Surrogate-model predictions

| Crystal | Method | Remark | W_sep [J/m^2] |
|---|---|---|---|
| tetragonal Nb5Ge3(110) deposited on rhombohedral BaSnF6(10-10) | estimated r2SCAN+rVV10 | this method failed a lab check: work of separation | 1.38 |
| hexagonal TaS2(0001) deposited on orthorhombic RuSb2(010) | estimated r2SCAN+rVV10 | this method failed a lab check: work of separation | 0.89 |
| hexagonal Tb(10-10) deposited on fluorite-type NiSi2(110) | estimated r2SCAN+rVV10 | - | 3.48 |
| cubic TaC(100) deposited on monoclinic BiO2(111) | estimated r2SCAN+rVV10 | this method failed a lab check: work of separation | 3.6 |
| Fm-3m TaN(100) on Pm-3m ThTe(110) | estimated r2SCAN+rVV10 | - | 1.78 |
| orthorhombic Pd2B(110) deposited on half-Heusler YPtSb(110) | estimated r2SCAN+rVV10 | this method failed a lab check: work of separation | 2.15 |
| hexagonal Hf5Si3(0001) deposited on cubic PtSn2(111) | estimated r2SCAN+rVV10 | - | 3.11 |
| I41/amd Sn(101) on P-3m1 CaZn2P2(0001) | estimated r2SCAN+rVV10 | this method failed a lab check: work of separation | 0.7 |
| Cmcm ScGe(001) on Pnnm FeP2(010) | estimated r2SCAN+rVV10 | this method failed a lab check: work of separation | 2.1 |
| cubic LuS(100) deposited on triclinic CaGe2O5(010) | estimated r2SCAN+rVV10 | this method failed a lab check: work of separation | 1.22 |
| orthorhombic SrN6(001) deposited on cubic CaSe(100) | estimated r2SCAN+rVV10 | - | 0.45 |
| cubic ScB12(110) deposited on D03 LaMg3(100) | estimated r2SCAN+rVV10 | - | 3.35 |
| cubic GeTe(110) deposited on rhombohedral RbDyO2(10-14) | estimated r2SCAN+rVV10 | - | 0.5 |
| Hf(0001) on MgAl2O4(001) (spinel structure) | estimated r2SCAN+rVV10 | this method failed a lab check: a work of adhesion's change between two substrates | 1.29 |
| orthorhombic SrCO3(001) deposited on trigonal GeO2(10-10) | estimated r2SCAN+rVV10 | - | 1.05 |
| Pb(111) on MgGa2O4(001) (spinel structure) | estimated r2SCAN+rVV10 | this method failed a lab check: a work of adhesion's change between two substrates | 0.41 |
| hexagonal Re(0001) deposited on hexagonal WC(11-20) | estimated r2SCAN+rVV10 | - | 5.17 |
| fcc Au(110) deposited on orthorhombic VB(001) | estimated r2SCAN+rVV10 | - | 3.75 |
| wurtzite-stannite Cu2ZnSiS4(010) deposited on hexagonal InN(0001)A | estimated r2SCAN+rVV10 | - | 0.97 |
| Fm-3m Rh(110) on P-1 Te3SeO8(001) | estimated r2SCAN+rVV10 | this method failed a lab check: work of separation | 1.03 |
| bcc Nb(100) deposited on chalcopyrite AgAlTe2(110) | estimated r2SCAN+rVV10 | this method failed a lab check: work of separation | 2.45 |
| monoclinic Co2Al9(001) deposited on cubic CsF(110) | estimated r2SCAN+rVV10 | this method failed a lab check: work of separation | 0.81 |
| tetragonal TiAl(101) deposited on trigonal BaMg2P2(0001) | estimated r2SCAN+rVV10 | this method failed a lab check: work of separation | 1.41 |
| orthorhombic Pt3Ge2(001) deposited on orthorhombic ZrPtGe(100) | estimated r2SCAN+rVV10 | - | 3.49 |
| cubic HoTe(100) deposited on tetragonal Mo3B2(100) | estimated r2SCAN+rVV10 | - | 2.58 |
| hexagonal LiPd(0001) deposited on D022 NbGa3(001) | estimated r2SCAN+rVV10 | - | 2.98 |
| B27-TiB(001) deposited on C40 TaGe2(0001) | estimated r2SCAN+rVV10 | - | 3.59 |
| cubic LaSe(100) deposited on rhombohedral RbSmSe2(10-11) | estimated r2SCAN+rVV10 | this method failed a lab check: work of separation | 0.59 |
| orthorhombic LaRh(010) deposited on cubic Ir(111) | estimated r2SCAN+rVV10 | - | 3.3 |
| AlB2-type YSi2(10-10) deposited on rhombohedral Ni3S2(01-12) | estimated r2SCAN+rVV10 | - | 2.58 |
| rhombohedral AgScO2(0001) deposited on rhombohedral KLaS2(0001) | estimated r2SCAN+rVV10 | - | 1.67 |
| α2-Ti3Al(0001) deposited on λ-LaBO3(011) | estimated r2SCAN+rVV10 | this method failed a lab check: work of separation | 1.23 |